Surrogate-model predictions

[estimated HSE] β-Ga2O3 (C2/m), substitutional In on the Ga site complexed with substitutional Re on the Ga site: binding energy Eb (In_Ga (q = 0) + Re_Ga (q = +1) → (In_Ga–Re_Ga) (q = +1), positive = bound) = 0.01 eV